Surrogate-model predictions

According to ML-HSE06 hybrid DFT, interstitial Hf next to interstitial N in monoclinic HfO2 (P21/c) has a binding energy Eb ((Hf_i–N_i)^••••• formed from Hf_i^•••• + N_i^•, isolated defects minus complex) of -0.47 eV.
According to ML-predicted HSE06 hybrid DFT, a Pt dopant on a Si site adjacent to a Li dopant on a Si site (Pt_Si–Li_Si) in 4H-silicon carbide has a binding energy Eb ((Li_Si–Pt_Si)′′′ formed from Li_Si′′ + Pt_Si′, isolated defects minus complex) of 0.11 eV.
According to ML-HSE06 hybrid DFT, a native N interstitial adjacent to an As dopant on a N site (N_i–As_N) in aluminum nitride (remark: shallow levels aren't counted) has a (0/-) thermodynamic transition level above the valence band edge of 3 eV.
According to ML-estimated HSE06 hybrid DFT, a Zn dopant on a Si site adjacent to a Mg dopant on a Hf site (Zn_Si–Mg_Hf) in hafnium silicate (No. 141) has a binding energy Eb (EF = Ev + Eg/2, isolated defects minus complex) of -1.44 eV.
At the estimated HSE06 hybrid DFT level, Pd migration by the interstitial mechanism in Ga2O3 (C2/m) (β-phase, charge 0) shows a migration barrier of 0.35 eV.
According to surrogate r2SCAN meta-GGA, Au_i migration in zinc selenide (singly positive) has a migration barrier of 0.46 eV.
At the ML-HSE06 hybrid DFT level, K at an interstitial site adjacent to a Nb dopant on a Si site (K_i–Nb_Si) in alpha-quartz silica (No. 154) shows a binding energy Eb ((Nb_Si–K_i)′ formed from Nb_Si^× + K_i′, isolated defects minus complex) of 1.45 eV.
At the estimated HSE06 hybrid DFT level, a C dopant on an O site adjacent to an Ag dopant on a Zn site (C_O–Ag_Zn) in zinc oxide (remark: shallow levels aren't counted) shows a (+/0) thermodynamic transition level above the valence band edge of 1.63 eV.